# Predictions of a model fitted to DFT (not first-principles results)

compound  space group  case  theory  diffusion barrier [eV]
FeP  No. 62  P vacancy hopping, path: the easiest  ML-r²SCAN on a learned potential's paths  1.34
Sr$_4$Be$_2$Ni$_2$SnO$_{10}$  No. 5  O vacancy hopping, ion charge: -2, path: the easiest  ML-HSE06 on a learned potential's paths  0.63
Fe$_2$Pt$_2$O$_7$  No. 227  Fe vacancy hopping, ion charge: 3, path: the easiest  ML-r²SCAN+U on a learned potential's paths  1.81
SrBi2O6  P-31m  Sr migration by the interstitial mechanism, charge: 2, path: the easiest  ML-HSE06 on a learned potential's paths  1.06
Sc$_2$AlN  No. 194  N vacancy hopping, path: the easiest  ML-r²SCAN on a learned potential's paths  2.96
Ti3RhIr2Ga3  P-62m  Rh migration by the interstitial mechanism, path: the easiest  ML-r²SCAN on a learned potential's paths  0.93
ScTaO4  P2/c  Sc migration by the vacancy mechanism, charge: 3, path: the easiest  ML-HSE06 on a learned potential's paths  2.35
AcBiCr2O6  R3  Cr migration by the vacancy mechanism, charge: 1, path: the easiest  ML-r²SCAN on a learned potential's paths  3.45
CsSnI$_3$  No. 221  Cs vacancy hopping, ion charge: 1, path: the easiest  ML-r²SCAN+rVV10 on a learned potential's paths  0.99
Sr$_2$LaNbO$_6$  No. 14  O vacancy hopping, ion charge: -2, path: the easiest  ML-r²SCAN on a learned potential's paths  0.62
Sc$_3$Al$_2$Ga$_4$N$_9$  No. 38  Al hopping between interstitial positions, ion charge: 2, path: the easiest  ML-r²SCAN on a learned potential's paths  1.23
TiTe2  P63/mmc  Te migration by the vacancy mechanism, charge: -2, path: the easiest  ML-r²SCAN+rVV10 on a learned potential's paths  1.03
Ta4C3N  Pm-3m  N migration by the interstitial mechanism, path: the easiest  ML-r²SCAN on a learned potential's paths  1.11
BaYRu$_2$O$_6$  No. 123  O vacancy hopping, path: the easiest  ML-r²SCAN+U on a learned potential's paths  1.48
Mo$_3$Ru$_8$  No. 12  Ru vacancy hopping, path: the easiest  ML-r²SCAN on a learned potential's paths  1.96
Ti$_6$NbZnB$_{12}$  No. 42  B hopping between interstitial positions, path: the easiest  ML-r²SCAN on a learned potential's paths  0.78